ML-HSE06 with spin–orbit coupling predicts that the GaAs0.5Sb0.5/AlAs0.375P0.625 heterojunction on AlP(001) (remark: this method failed a lab check) has a band offset CBM(AlAs0.375P0.625) − CBM(GaAs0.5Sb0.5) of -0.30 eV.

ML-HSE06 with spin–orbit coupling predicts that the indium arsenide/Hg0.5Zn0.1875Cd0.3125Se heterojunction on InP0.8125Sb0.1875(001) (remark: this method failed a lab check) has a band offset CBM(Hg0.5Zn0.1875Cd0.3125Se) − CBM(InAs) of -0.20 eV.

ML-HSE06 with spin–orbit coupling predicts that CdSe/In0.0625Al0.9375As0.25Sb0.75 on InAs(001) (remark: this method failed a lab check) has a band offset CBM(In0.0625Al0.9375As0.25Sb0.75) − CBM(CdSe) of 1.16 eV.

ML-HSE06 with spin–orbit coupling gives In0.1875Al0.125Ga0.6875As/AlAs0.9375P0.0625 on GaAs(001) (remark: this method failed a lab check) a band offset CBM(AlAs0.9375P0.0625) − CBM(In0.1875Al0.125Ga0.6875As) of 0.14 eV.

ML-HSE06 with spin–orbit coupling predicts that the Cd0.125Mg0.875Se0.875Te0.125/In0.0625Al0.9375As0.5625Sb0.4375 heterojunction on In0.8125Al0.1875As(110) (remark: this method failed a lab check) has a band offset CBM(In0.0625Al0.9375As0.5625Sb0.4375) − CBM(Cd0.125Mg0.875Se0.875Te0.125) of 0.29 eV.

ML-HSE06 with spin–orbit coupling gives GaSb/In0.625Al0.375As0.5625Sb0.4375 on In0.25Al0.75As(001) (remark: this method failed a lab check) a band offset CBM(In0.625Al0.375As0.5625Sb0.4375) − CBM(GaSb) of -0.24 eV.

ML-HSE06 with spin–orbit coupling predicts that In0.0625Ga0.9375As0.0625Sb0.9375/In0.125Al0.4375Ga0.4375Sb on InP(001) (remark: this method failed a lab check) has a band offset CBM(In0.125Al0.4375Ga0.4375Sb) − CBM(In0.0625Ga0.9375As0.0625Sb0.9375) of 0.09 eV.

ML-HSE06 with spin–orbit coupling gives InAs0.5P0.5/GaAs on InP(001) (remark: this method failed a lab check) a band offset CBM(GaAs) − CBM(InAs0.5P0.5) of 0.14 eV.

ML-HSE06 with spin–orbit coupling predicts that the In0.3125Ga0.6875As/In0.875Al0.125As0.375P0.625 heterojunction on GaAs(001) (remark: this method failed a lab check) has a band offset CBM(In0.875Al0.125As0.375P0.625) − CBM(In0.3125Ga0.6875As) of 0.15 eV.

ML-HSE06 with spin–orbit coupling predicts that In0.3125Al0.6875As0.125P0.875/AlAs0.5Sb0.5 on GaAs(001) (remark: this method failed a lab check) has a band offset CBM(AlAs0.5Sb0.5) − CBM(In0.3125Al0.6875As0.125P0.875) of 0.03 eV.

ML-HSE06 with spin–orbit coupling gives the In0.4375Ga0.5625P0.4375Sb0.5625/AlAs0.5Sb0.5 heterojunction on InAs0.4375P0.5625(110) (remark: this method failed a lab check) a band offset CBM(AlAs0.5Sb0.5) − CBM(In0.4375Ga0.5625P0.4375Sb0.5625) of 0.47 eV.

ML-HSE06 with spin–orbit coupling gives In0.1875Ga0.8125As0.5625P0.4375/In0.5625Ga0.4375P on GaAs(001) (remark: this method failed a lab check) a band offset CBM(In0.5625Ga0.4375P) − CBM(In0.1875Ga0.8125As0.5625P0.4375) of 0.05 eV.

ML-HSE06 with spin–orbit coupling predicts that the AlAs0.875P0.125/Hg0.25Cd0.75S0.8125Te0.1875 heterojunction on InAs0.625P0.375(001) (remark: this method failed a lab check) has a band offset CBM(Hg0.25Cd0.75S0.8125Te0.1875) − CBM(AlAs0.875P0.125) of -0.78 eV.

ML-HSE06 with spin–orbit coupling predicts that GaSb/In0.0625Al0.9375Sb on In0.25Al0.75Sb(001) (remark: this method failed a lab check) has a band offset CBM(In0.0625Al0.9375Sb) − CBM(GaSb) of 0.65 eV.

ML-HSE06 with spin–orbit coupling predicts that the In0.3125Ga0.6875As0.125Sb0.875/In0.1875Al0.0625Ga0.75Sb heterojunction on In0.3125Ga0.6875Sb(001) (remark: this method failed a lab check) has a band offset CBM(In0.1875Al0.0625Ga0.75Sb) − CBM(In0.3125Ga0.6875As0.125Sb0.875) of 0.21 eV.

ML-HSE06 with spin–orbit coupling gives the In0.1875Al0.75Ga0.0625As/MgS0.25Se0.5625Te0.1875 heterojunction on GaSb(001) (remark: this method failed a lab check) a band offset CBM(MgS0.25Se0.5625Te0.1875) − CBM(In0.1875Al0.75Ga0.0625As) of 0.33 eV.

ML-HSE06 with spin–orbit coupling predicts that the Si0.21875Ge0.78125/In0.0625Al0.1875Ga0.75As0.75P0.25 heterojunction on Si0.5Ge0.5(001) (remark: this method failed a lab check) has a band offset CBM(In0.0625Al0.1875Ga0.75As0.75P0.25) − CBM(Si0.21875Ge0.78125) of 0.11 eV.

ML-HSE06 with spin–orbit coupling gives In0.0625Ga0.9375N/GaN on Al0.5Ga0.5N(0001) (remark: this method failed a lab check) a band offset CBM(GaN) − CBM(In0.0625Ga0.9375N) of 0.19 eV.

ML-HSE06 with spin–orbit coupling predicts that the AlAs0.875P0.125/Cd0.375Mg0.625S0.625Se0.375 heterojunction on InP(001) (remark: this method failed a lab check) has a band offset CBM(Cd0.375Mg0.625S0.625Se0.375) − CBM(AlAs0.875P0.125) of -0.13 eV.

ML-HSE06 with spin–orbit coupling predicts that the In0.125Al0.875As0.9375Sb0.0625/In0.4375Al0.1875Ga0.375As0.375P0.625 heterojunction on InP(001) (remark: this method failed a lab check) has a band offset CBM(In0.4375Al0.1875Ga0.375As0.375P0.625) − CBM(In0.125Al0.875As0.9375Sb0.0625) of -0.24 eV.

ML-HSE06 with spin–orbit coupling gives the InAs0.875P0.125/CdS0.875Se0.125 heterojunction on InP(110) (remark: this method failed a lab check) a band offset CBM(CdS0.875Se0.125) − CBM(InAs0.875P0.125) of 0.11 eV.

ML-HSE06 with spin–orbit coupling gives the In0.0625Al0.1875Ga0.75P/gallium phosphide heterojunction on GaAs(001) (remark: this method failed a lab check) a band offset CBM(GaP) − CBM(In0.0625Al0.1875Ga0.75P) of -0.03 eV.

ML-HSE06 with spin–orbit coupling gives the In0.625Al0.3125Ga0.0625As/InAs0.125P0.875 heterojunction on InP(001) (remark: this method failed a lab check) a band offset CBM(InAs0.125P0.875) − CBM(In0.625Al0.3125Ga0.0625As) of -0.02 eV.

ML-HSE06 with spin–orbit coupling gives the In0.375Al0.625P/AlAs0.5P0.5 heterojunction on AlP(001) (remark: this method failed a lab check) a band offset CBM(AlAs0.5P0.5) − CBM(In0.375Al0.625P) of -0.07 eV.

ML-HSE06 with spin–orbit coupling predicts that the Si0.84375Ge0.15625/ZnS0.375Se0.625 heterojunction on Si0.96875Ge0.03125(001) (remark: this method failed a lab check) has a band offset CBM(ZnS0.375Se0.625) − CBM(Si0.84375Ge0.15625) of 0.25 eV.

ML-HSE06 with spin–orbit coupling predicts that In0.875Ga0.125As/In0.5Ga0.5As on AlSb(001) (remark: this method failed a lab check) has a band offset CBM(In0.5Ga0.5As) − CBM(In0.875Ga0.125As) of 0.08 eV.

ML-HSE06 with spin–orbit coupling gives the Si0.53125Ge0.46875/Si0.3125Ge0.65625Sn0.03125 heterojunction on Ge(001) (remark: this method failed a lab check) a band offset CBM(Si0.3125Ge0.65625Sn0.03125) − CBM(Si0.53125Ge0.46875) of 0.28 eV.

ML-HSE06 with spin–orbit coupling gives In0.25Al0.5Ga0.25As0.625Sb0.375/Al0.8125Ga0.1875Sb on GaAs(001) (remark: this method failed a lab check) a band offset CBM(Al0.8125Ga0.1875Sb) − CBM(In0.25Al0.5Ga0.25As0.625Sb0.375) of -0.22 eV.

ML-HSE06 with spin–orbit coupling predicts that CdS0.125Te0.875/Hg0.1875Mg0.8125Te on CdTe(001) (remark: this method failed a lab check) has a band offset CBM(Hg0.1875Mg0.8125Te) − CBM(CdS0.125Te0.875) of 0.59 eV.

ML-HSE06 with spin–orbit coupling gives the In0.1875Al0.625Ga0.1875As0.5P0.5/In0.375Al0.0625Ga0.5625P heterojunction on Al0.9375Ga0.0625As(001) (remark: this method failed a lab check) a band offset CBM(In0.375Al0.0625Ga0.5625P) − CBM(In0.1875Al0.625Ga0.1875As0.5P0.5) of 0.11 eV.

ML-HSE06 with spin–orbit coupling gives In0.6875Ga0.3125As/AlAs on InP(001) (remark: this method failed a lab check) a band offset CBM(AlAs) − CBM(In0.6875Ga0.3125As) of 0.72 eV.

ML-HSE06 with spin–orbit coupling predicts that Hg0.125Cd0.875Te/Hg0.3125Cd0.625Mg0.0625Se0.0625Te0.9375 on CdTe(001) (remark: this method failed a lab check) has a band offset CBM(Hg0.3125Cd0.625Mg0.0625Se0.0625Te0.9375) − CBM(Hg0.125Cd0.875Te) of -0.24 eV.